Wherever a method is named below, the value is a machine-learned estimate of what it would give, not a calculation or measurement. Some random noise has been added.

The work of separation obtained with ML-predicted r2SCAN meta-GGA for CuAu (101) bonded to TaB (111) with 1.3e15 F atoms per square centimetre in between (remark: not checked against measurements) is about 0.2 J/m².
Result for C on Si's site next to Fe on Si's site in diamond cubic Si (Fd-3m), ML-predicted HSE06 hybrid DFT level, pairing energy (neutral defects, energy cost of separating the pair): 0.5 eV.
What does ML-predicted r2SCAN meta-GGA give for the work of separation of the Ir (111)/LaPO4 (001) junction incorporating 8.7 B atoms per square nanometre (remark: not checked against measurements)? about 0.5 J/m².
Applied to substitutional C located at the Ge (111)/PtGa2 boundary (remark: an idealized interface), ML-predicted r2SCAN meta-GGA gives the dopant segregation energy (positive if the dopant prefers the semiconductor interior to every interface site) as 0.30 eV.
ML-predicted HSE06 hybrid DFT | the Nᵢ–Agᵢ complex in bromellite (beryllium oxide) | binding energy (positive if they attract) (between neutral defects) | 6.0 eV
The ML-predicted r2SCAN meta-GGA relaxed separation work (lower of the values for leaving the impurity on the film or on the substrate) for W (110)/HfN (110) with H at an areal density of 12.7 nm^-2 between film and substrate (remark: not checked against measurements) is 2.47 J/m².
In ML-predicted r2SCAN meta-GGA, the relaxed separation work (lower of the values for leaving the impurity on the film or on the substrate) associated with Co (0001) bonded to N-terminated MoN (11-20) with 6.3 O atoms per square nanometre in between (remark: not checked against measurements) is 0.79 J/m².
For a complex of copper in an interstitial position and tantalum in an interstitial position (Cu_i–Ta_i) in zinc blende CdTe, ML-predicted HSE06 hybrid DFT gives the binding energy Eb (neutral pair from neutral constituents, isolated defects minus complex) as about 1.0 eV.
Q: What is the ML-predicted r2SCAN meta-GGA relaxed work of separation (impurity left on the energetically preferred surface) for Cr (110) on VC (001) with P at 10.4 atoms per nm² where the two meet (remark: not checked against measurements)? A: about 0.84 J/m².
In the ML-predicted HSE06 hybrid DFT description of the H_i defect added to a vacancy whose nearest neighbours include three Bi in diamond-cubic Ge, the trap binding energy (last interstitial only, all species neutral, positive if trapped) is 1.7 eV.
